Machine-learning estimates for real and hypothetical materials (not first-principles results)

crystal  space group  case  theory  remark  result
monoclinic Ba4Ca8Mg3Si6N18  P21/c  -  ML-r2SCAN meta-GGA  -  electronic permittivity 5.0
BaMn2O(PO4)2  I-4m2  -  ML-r2SCAN+U  -  bulk modulus 80 GPa
triclinic Mg4TaN4 (magnesium tantalum nitride)  P-1  (2-11) surface plane  ML-DFT (PBEsol)  -  surface energy 1.1 J/m²
VPt on ZnTe(001)  -  -  ML-r2SCAN meta-GGA  -  interface energy 1.2 J/m²
orthorhombic C8H20BNaO4  P21212  -  ML-r2SCAN meta-GGA  -  electronic permittivity by r2SCAN 2.2
Al(111) on AlF3(10−10) (rhombohedral trifluoride structure)  -  -  ML-r2SCAN+rVV10 with HSE06 band edges  -  electron barrier 2.0 eV
triclinic Li2BiSe3 (lithium bismuth selenide)  P-1  -  ML-r2SCAN meta-GGA  -  estimated band gap 1.1 eV
orthorhombic intermetallic Sr16Zn4Ni3Pd9  Pmmm  -  ML-r2SCAN meta-GGA  -  shear modulus 18 GPa
orthorhombic Cs2TiSeS2(110) surface  Cmcm  from the bulk band edges  ML-r2SCAN+rVV10  -  ionization potential 3.9 eV
trigonal InSb16Ir6Ru6Se9  P-3m1  -  ML-r2SCAN+rVV10  -  bulk modulus 133 GPa
a-As0.4Se0.6  -  -  ML-r2SCAN+D3  a learned potential made the glass  estimated gap without tail states 1.7 eV
orthorhombic Ba2BiInS5 (barium bismuth indium sulfide)  Cmc21  Ca at the In position (Ca_In), in the growth that favours it most  ML-r2SCAN+rVV10 with HSE06 band edges  further charges may be stable  formation energy with Fermi level in mid gap 0.2 eV